Estimates, from a fitted model

Columns: ML-estimated highest zone-centre phonon frequency [meV]; ML-estimated Young's modulus [GPa]; ML-estimated formation enthalpy [eV/atom]
RbCuSe₂ (P4₂/mmc) = 31 27.0 -0.67
Li₂La₂Ge₃O₁₀ = 110 123 -2.7
CoAsO₄ = 120 103 -1.3
W3C2O12 = 200 77 -1.9
Cd₂Sn = 14 43.3 -0.01
Cs2AgLaCl6 = 34 24.5 -2.2
Tb₂Ga₄O₉ (Pbam) = 95 223 -2.8
Ba₂SrWO₆ = 100 108 -3.0